Surrogate-model predictions

Task: estimate the surrogate r2SCAN+rVV10 result for AgCl(100) deposited on AlP(100).
Answer: work of separation 1.32 J/m²

Q: What does surrogate r2SCAN+rVV10 give for P6/mmm YCo5(11-21) on R-3m KErTe2(10-14) (remark: this method failed a lab check: work of separation)?
A: The work of separation is 1.71 J/m².

Task: estimate the surrogate r2SCAN+rVV10 result for Ru(0001) deposited on YAlO3(110) (remark: this method failed a lab check: work of separation).
Answer: work of separation 1.18 J/m²

Task: estimate the surrogate r2SCAN+rVV10 result for TiGe2(111) deposited on AgAlTe2(101) (remark: this method failed a lab check: work of separation).
Answer: work of separation 0.76 J/m²